Machine-learning estimates.

[ML-HSE06 hybrid DFT] Se₇TeZn₈ [F-43m], N-for-Se substitution (remark: further charges may be stable): ε(0/-) − Ev = 0.08 eV
[ML-r2SCAN with HSE06 band edges] Cu2Ga2Se3S [C2], Mg on Ga's site (remark: further charges may be stable): ε(0/-) − Ev = 0.03 eV